A fitted model's guesses for materials that may not exist (not calculations).

Al in Pd at 600 K; ML-DFT (r2SCAN); segregation free energy at grain boundaries (ΔF_seg) -0.17 eV
amorphous Zr44Au47P9; ML-DFT (r2SCAN) (remark: a learned potential made the glass); ΔEf -0.61 eV atom⁻¹
Pm-3m Ni3Ge(100) on R-3m GeSb2Te4(0001); ML-r2SCAN+rVV10 with HSE06 band edges (remark: this method failed a lab check); n-type Schottky barrier height 0.01 eV
NiAu2Zn5 (space group I4/mmm); ML-DFT (r2SCAN); formation energy from the elements -0.17 eV atom⁻¹
KSbS₂ (space group R3̄m); ML-DFT (r2SCAN); G-modulus 26.1 GPa
amorphous BScO₃–GaSb interface; ML-r2SCAN with hybrid band edges (remark: a learned potential made the glass; this method failed a lab check); conduction band offset Ec(insulator) − Ec(semiconductor) 2.91 eV
WP2 on c-BN(110); ML-DFT (r2SCAN); interfacial energy per unit area (γ_int) 4.08 J m⁻²
Pt2AgSi3Sb2P6 (space group I-42m); ML-DFT-PBEsol; predicted E_gap 0.00 eV
K₂PaTaO₆ (space group Fm3̄m); ML-hybrid DFT (HSE06); predicted E_gap 4.87 eV
MgAl₂SnO₆ (space group P2₁); ML-hybrid DFT (HSE06); ε∞ 3.29
LaMg₂(111) (Fd3̄m)/InS(101) (Pnnm) stack; ML-r2SCAN+rVV10 (remark: this method failed a lab check); interface separation energy 2.29 J m⁻²
Al(110) (Fm3̄m)/Ca₂Ge(100) (Pnma) stack; ML-r2SCAN+rVV10 (remark: this method failed a lab check); interface separation energy 1.37 J m⁻²
Ca₅Sm₂Rh (001) (space group Cmcm); ML-DFT-PBEsol; work function φ 2.82 eV
In₄Rh₅ (space group I4/mmm); ML-r2SCAN, quasi-harmonic to first order; direction-averaged linear expansion coefficient αL(300 K) computed with the r2SCAN functional 11.3 ppm/K
Tb₃Sc₅O₁₂ (space group Ia3̄d), point defect v_O, in the growth regime where the defect forms most readily; ML-r2SCAN with HSE06 band edges (remark: further charges may be stable); midgap formation energy -1.36 eV
ErPt₂/O-terminated diamond(110) Schottky contact; ML-r2SCAN with HSE06 band edges (remark: this method failed a lab check; 4f levels left out); n-type Schottky barrier height 3.76 eV
TiH4Rh3O8 (space group C2/m); ML-r2SCAN+U; effective mass (holes) 3.7 mₑ
amorphous Se₅₀S₂₀Ge₁₈Ga₆Si₆; ML-r2SCAN+D3 (remark: a learned potential made the glass); formation energy E_f -0.28 eV atom⁻¹
Mg₃V₂O₈ (magnesium orthovanadate) (space group Cmce), point defect Ni_V; an ML model of the study of a defect (r2SCAN, against HSE06's band edges, with one trapped carrier's self-interaction removed) (remark: further charges may be stable); E_form (mid-gap Fermi level, growth conditions favoring the defect) 3.44 eV
SbSnTe₃ (0001) (space group R3̄); ML-RPBE; ΔE_OOH* (RPBE) 4.51 eV
ordered CuInTe₀.₅S₁.₅ (space group C2); ML-DFT (r2SCAN); ε∞ (r2SCAN) 10.0
ZrIrCo (space group I-42d), (310) surface; an ML model of the study of adsorption in HSE06 (starting from r2SCAN+rVV10's structures); HSE06 ΔE_ads(H) -1.02 eV
Al₂Bi₂TeSe₄ (space group P1̄); ML-G0W0 with spin-orbit coupling; predicted E_gap 1.27 eV
K₆CdAs₂Se (space group R3̄m); ML-r2SCAN+rVV10; predicted E_gap 1.07 eV